Learned estimates of DFT results for possibly hypothetical materials (not first-principles results).

Y5Au3 (No. 123) by ML-DFT-r2SCAN → universal anisotropy index A^U 0.13
Ti2Ni3PdAl2 (No. 156) by ML-DFT-r2SCAN → universal anisotropy index A^U 0.16